Estimated by a model fitted to DFT

According to ML-predicted HSE06, a Hf interstitial paired with a Cu-for-Hf substitution (Hf_i–Cu_Hf) in ferroelectric orthorhombic HfO2 has an E_bind (Cu_Hf[2-] + Hf_i[4+] → (Cu_Hf-Hf_i)[2+], > 0 is attractive) of 3.01 eV.

At the ML-estimated HSE06 level, Mn in an interstitial position paired with a B-for-Al substitution (Mn_i–B_Al) in α-Al2O3 [R-3c, No. 167] shows an E_bind (B_Al[2-] + Mn_i[0] → (B_Al-Mn_i)[2-], > 0 is attractive) of 2.47 eV.